Surrogate-model predictions

Within ML-HSE06, a nearest-neighbor pair of interstitial Ni and Ge in place of one Ti atom in rutile TiO2 (space group P42/mnm) is found to have a charge-neutral pair binding energy of 0.14 eV.
Br on C's site next to interstitial K in 4H-SiC (space group P63mc) was studied in ML-estimated HSE06, where its reaction energy gain for Br_C(-1) + K_i(+1) → Br_C–K_i(0) equals 1 eV.
Within ML-predicted HSE06, B on Ga's site next to interstitial Cl in hexagonal GaN is found to have an energy gain upon B_Ga(0) + Cl_i(-1) → B_Ga–Cl_i(-1) of 1.03 eV.
Within estimated HSE06, a nearest-neighbor pair of a manganese interstitial and substitutional tellurium on the germanium sublattice in germanium is found to have a binding energy when E_F lies at the conduction band's bottom of 0.48 eV.
Within ML-estimated HSE06, the C_i defect in the first coordination shell of substitutional Fe on the Zn site in zinc-blende ZnTe is found to have an energy lowering upon pairing, Fe_Zn(0) + C_i(-1) → Fe_Zn–C_i(-1) of 0.51 eV.
Within ML-estimated HSE06, the nearest-neighbour pair of one Zn atom in place of a host Ge atom and a single Ge vacancy in rutile GeO2 (space group P42/mnm) is found to have an equilibrium binding energy at the conduction band's bottom of -2.18 eV.
Within ML-HSE06, substitutional Be on the Ge sublattice next to Ga on the Si site in SiGe, ordered as zinc blende (the real alloy is random) is found to have a reaction energy gain for Be_Ge(-2) + Ga_Si(-1) + 2 h⁺ → Be_Ge–Ga_Si(-1) of -0.2 eV.
Within estimated HSE06, Cu occupying one Ga site and the Mg_Ga substitutional defect side by side in zinc-blende GaAs (space group F-43m) is found to have a binding energy, neutral complex from neutral partners of 0.16 eV.